Estimates for ideal, clean interfaces

rhombohedral Sb(01-15)/trigonal Sm2O2S(0001) interface by ML-estimated r2SCAN+rVV10 (remark: this method failed a lab check: work of separation) -> work of separation per unit area 0.3 J m⁻²
Li(110)–delafossite-structured PtCoO2(01−12) interface by ML-estimated r2SCAN+rVV10 (remark: this method has passed no lab check, and failed one on pairs that react) -> interface separation energy 2.7 J m⁻²
β-Mo2N(001)/tetragonal SrGa4(112) interface by ML-estimated r2SCAN+rVV10 -> work of separation per unit area 2.7 J m⁻²
tetragonal InGaAs2(001) [zincblende (100)]/tetragonal ThOSe(001) interface by ML-estimated r2SCAN+rVV10 -> work of separation per unit area 0.7 J m⁻²
antifluorite Be2C(111)/cubic ZrO2(111) interface by ML-estimated r2SCAN+rVV10 -> work of separation per unit area 0.9 J m⁻²
cubic TiN(100)/tetragonal Cu2HgSiTe4(110) interface by ML-estimated r2SCAN+rVV10 (remark: this method failed a lab check: work of separation) -> work of separation per unit area 0.8 J m⁻²
orthorhombic HfSi2(010)/orthorhombic PdGe(011) interface by ML-estimated r2SCAN+rVV10 -> work of separation per unit area 2.8 J m⁻²
orthorhombic Y3Ge5(001)/rhombohedral CuInO2(11-20) interface by ML-estimated r2SCAN+rVV10 (remark: this method failed a lab check: work of separation) -> work of separation per unit area 1.5 J m⁻²
R-3m Sb(0001) on Fm-3m TaC(100) by ML-estimated r2SCAN+rVV10 -> work of separation per unit area 0.8 J m⁻²
cubic Ir(110)/triclinic HfZrO4(001) [baddeleyite (001)] interface by ML-estimated r2SCAN+rVV10 (remark: this method failed a lab check: work of separation) -> work of separation per unit area 2 J m⁻²
Fd-3m NdMg2(111) on Fm-3m Ni(111) by ML-estimated r2SCAN+rVV10 -> work of separation per unit area 3.2 J m⁻²
monoclinic NbAs2(20-1)/orthorhombic NiSi(001) interface by ML-estimated r2SCAN+rVV10 -> work of separation per unit area 2.2 J m⁻²